Approximate values: calculated results with some random noise added.

System: As on Te's site next to Ga on Cd's site in zinc-blende CdTe (F-43m); functional: approximate r²SCAN; E<sub>rel</sub> (lowest found at r = 5.44 Å, q = 0, zero at the nearest pair): 0.11 eV.
What does approximate r²SCAN give for the E<sub>rel</sub> (lowest found at r = 3.74 Å, q = +1, zero at the nearest pair) of the N vacancy paired with Ga-site Li (V<sub>N</sub>–Li<sub>Ga</sub>) in gallium nitride? about 1.41 eV.
Based on approximate r²SCAN, the E<sub>rel</sub> (lowest found at r = 4.51 Å, q = +2, zero at the nearest pair) for O-site F paired with O-site F (F<sub>O</sub>–F<sub>O</sub>) in anatase titanium dioxide is estimated at about -0.13 eV.
Going by approximate r²SCAN, the E<sub>rel</sub> (lowest found at r = 4.77 Å, q = -3, zero at the nearest pair) for F on O's site next to a vacancy of Hf in monoclinic HfO2 (P21/c) should be 0.93 eV.
The approximate r²SCAN data give the E<sub>rel</sub> (lowest found at r = 4.01 Å, q = -1, zero at the nearest pair) for substitutional Sn paired with substitutional Ga (Sn<sub>Ge</sub>–Ga<sub>Ge</sub>) in germanium as -0.23 eV.
For the E<sub>rel</sub> (lowest found at r = 3.74 Å, q = +1, zero at the nearest pair) for In on Ga's site next to S on N's site in wurtzite GaN (P63mc), the approximate r²SCAN value is -0.45 eV.
For a system consisting of substitutional N paired with substitutional As (N<sub>C</sub>–As<sub>C</sub>) in cubic diamond (carbon), the approximate r²SCAN E<sub>rel</sub> (lowest found at r = 3.56 Å, q = +2, zero at the nearest pair) is -0.08 eV.
In this work, the E<sub>rel</sub> (lowest found at r = 4.71 Å, q = 0, zero at the nearest pair) for Al on Ge's site next to Bi on Ge's site in diamond-cubic Ge (Fd-3m) at the approximate r²SCAN level is about 0.25 eV.
Evaluating the E<sub>rel</sub> (lowest found at r = 4.81 Å, q = 0, zero at the nearest pair) for Hf-site W paired with O-site C (W<sub>Hf</sub>–C<sub>O</sub>) in monoclinic HZO (Pc, ordered alloy phase) with approximate r²SCAN gives about 2.61 eV.
The entry for Ga-site Mg paired with N-site As (Mg<sub>Ga</sub>–As<sub>N</sub>) in gallium nitride (remark: As_N–Mg_Ga can rearrange into a lower defect) records the approximate r²SCAN E<sub>rel</sub> (lowest found at r = 4.54 Å, q = -1, zero at the nearest pair) as about -0.2 eV.
The table lists the approximate r²SCAN E<sub>rel</sub> (lowest found at r = 4.77 Å, q = -2, zero at the nearest pair) for S-site P paired with S-site N (P<sub>S</sub>–N<sub>S</sub>) in molybdenite (molybdenum disulphide) (P6<sub>3</sub>/mmc) (remark: N_S–P_S(-2) has its parts in two layers) as 0.16 eV.
The approximate r²SCAN data give the E<sub>rel</sub> (lowest found at r = 3.64 Å, q = -1, zero at the nearest pair) for Ga-site Ti paired with O-site C (Ti<sub>Ga</sub>–C<sub>O</sub>) in beta-gallium(III) oxide (C2/m) as about 0.2 eV.
Applied to Si-site P paired with a C-on-Si antisite (P<sub>Si</sub>–C<sub>Si</sub>) in 3C-silicon carbide, approximate r²SCAN gives the E<sub>rel</sub> (lowest found at r = 4.36 Å, q = +1, zero at the nearest pair) as 0.37 eV.
Approximate r²SCAN puts the E<sub>rel</sub> (lowest found at r = 5.67 Å, q = +2, zero at the nearest pair) for S on As's site next to Se on As's site in zinc-blende GaAs (F-43m) at 0.18 eV.
Our approximate r²SCAN estimate of the E<sub>rel</sub> (lowest found at r = 3.23 Å, q = +2, zero at the nearest pair) for Ga-site Sn paired with N-site O (Sn<sub>Ga</sub>–O<sub>N</sub>) in gallium nitride is -0.28 eV.
Method: approximate r²SCAN; property: E<sub>rel</sub> (lowest found at r = 4.54 Å, q = -4, zero at the nearest pair); structure: Hf-site Sr paired with Hf-site Mg (Sr<sub>Hf</sub>–Mg<sub>Hf</sub>) in monoclinic hafnia (remark: Mg_Hf–Sr_Hf(-4) may not be converged); value: 0.03 eV.
When Ga on Ge's site next to Si on Ge's site in rutile GeO2 (P42/mnm) is treated with approximate r²SCAN, the E<sub>rel</sub> (lowest found at r = 4.41 Å, q = -1, zero at the nearest pair) is about -0.1 eV.
